# Learned estimates of DFT results for known or invented materials

SnCuSc2Dy3Te3S7 (space group P-1) was studied in ML-r²SCAN, where its average electron effective mass equals 0.63 mₑ.
Within ML-r²SCAN, Fe3Zn2V10Ti5 (space group P63/mcm) is found to have an ω_p of 1.83 eV.